compound & symmetry & functional & refractive index at long wavelengths \\
\hline
Pb₄SnTeS₄ & #160 & ML-r2SCAN+rVV10 shifted to the HSE06 gap & 4.18 \\
K₂LiCr₃FeH₁₅ & #164 & ML-r2SCAN shifted to the HSE06 gap & 1.85 \\